Properties predicted by machine learning for real and hypothetical materials:

With ML-r2SCAN+U, we obtain for Sr2FeCr3O8 (Pmm2, #25) (300 K) an isochoric heat capacity of 2.63 MJ/(m³ K).
With ML-r²SCAN, we obtain for Ho2Nb3Cu2Au8 (P2/m, #10) a lowest plasmon of 12.6 eV.